VReB₂ in No. 38 by ML-r2SCAN → resistivity at 300 K 17.2 μΩ cm
NaTaOBr₄ in No. 5, at a temperature of 300 K by ML-r²SCAN+rVV10 → isotopically pure lattice thermal conductivity 1.52 W/(m K)